Surrogate-model predictions

At the estimated r2SCAN+rVV10 level, MoN(10−10) (δ-MoN structure) with a Fe(110) overlayer (remark: this method has passed no lab check, and failed one on pairs that react) shows an interface separation energy of 3.5 J m-2.

At the estimated r2SCAN+rVV10 level, P42/mnm CoGa3(001) on Immm Na2PtO2(010) (remark: this method failed a lab check: work of separation) shows a work of separation per unit area of 1.3 J m-2.

According to estimated r2SCAN+rVV10, CdTe(100) [F-43m] on BaS(100) [Fm-3m] has a work of separation per unit area of 0.6 J m-2.

At the estimated r2SCAN+rVV10 level, CaMg2Sb2(0001) [P-3m1] on BaWO4(001) [I4_1/a] shows a work of separation per unit area of 0.7 J m-2.

According to estimated r2SCAN+rVV10, P4/mmm MnPt(110) on R-3m KErTe2(10-14) (remark: this method failed a lab check: work of separation) has a work of separation per unit area of 1.3 J m-2.

According to estimated r2SCAN+rVV10, Sr-terminated SrHfO3(010) (orthorhombic perovskite structure) with a Cu3Au(111) overlayer (remark: this method failed a lab check: a work of adhesion's change between two substrates) has an interface separation energy of 1 J m-2.

According to estimated r2SCAN+rVV10, I4/m Ti5Te4(100) on P-4m2 AlInAs2(100) [zincblende (110)] (remark: this method failed a lab check: work of separation) has a work of separation per unit area of 0.4 J m-2.

According to estimated r2SCAN+rVV10, Si(110) [Fd-3m] on TlF(001) [Pbcm] has a work of separation per unit area of 1.1 J m-2.

At the estimated r2SCAN+rVV10 level, TiGe2(111) [Fddd] on Sr2NI(10-14) [R-3m] (remark: this method failed a lab check: work of separation) shows a work of separation per unit area of 1 J m-2.

According to estimated r2SCAN+rVV10, HfSiO4(101) (zircon structure) with a Ce(001) overlayer (remark: this method failed a lab check: a work of adhesion's change between two substrates) has an interface separation energy of 1.9 J m-2.

At the estimated r2SCAN+rVV10 level, ZrS(001) [P4/nmm] on Nb3Te4(10-10) [P6_3/m] shows a work of separation per unit area of 1.2 J m-2.

According to estimated r2SCAN+rVV10, ZnGa2Se4(100) [I-4] on CaTiO3(010) [Pnma] has a work of separation per unit area of 0.4 J m-2.